Estimates, from a fitted model

Columns: ML-estimated Debye temperature [kelvins]; ML-estimated energy of formation [eV per atom]
ErCuPt (P-62m) | 222, -0.79
Hf2 O7 Pb3 | 288, -2.45
Pb1.68Bi0.32Pd | 154, -0.27
NdMgSi | 346, -0.63
Ca2 Ta4 Te8 | 180, -0.82
As1 Ba1 | 198, -1.21
V<sub>5</sub>Si<sub>2.1</sub>Ge<sub>0.9</sub> | 581, -0.57
As2 Cr3 S2 Sr2 | 287, -1.09